Estimates for ideal, clean interfaces

We ran ML-estimated r2SCAN+rVV10 on a palladium(001)/MnP-type nickel germanide (111) stack (remark: this method has passed no lab check, and failed one on pairs that react) and found that its work of separation is 3.81 J m⁻².
When tetragonal Ba₂ZnN₂(101) with a trigonal zirconium disulfide (0001) overlayer is calculated with ML-estimated r2SCAN+rVV10, the work of separation is 0.7 J m⁻².
When rhombohedral sodium lutetium sulfide (101̄4) with a cubic rubidium telluride (110) overlayer is calculated with ML-estimated r2SCAN+rVV10, the work of separation is 0.33 J m⁻².
When Pm-3n V3Sb(110) on P4132 Mo3Al2C(110) is calculated with ML-estimated r2SCAN+rVV10, the work of separation is 5.74 J m⁻².
We ran ML-estimated r2SCAN+rVV10 on Ni(001) on W2B(101) (CuAl2 structure) (remark: this method has passed no lab check, and failed one on pairs that react) and found that its work of separation is 5.01 J m⁻².
When orthorhombic magnesium germanium nitride (010) with a cubic LaRu₂(100) overlayer is calculated with ML-estimated r2SCAN+rVV10 (remark: this method failed a lab check: work of separation), the work of separation is 2.79 J m⁻².
When P63/mmc Be(0001) on P6/mmm YGa2(0001) is calculated with ML-estimated r2SCAN+rVV10, the work of separation is 2.76 J m⁻².
When β-W(100) with an orthorhombic platinum silicide (100) overlayer is calculated with ML-estimated r2SCAN+rVV10, the work of separation is 4.65 J m⁻².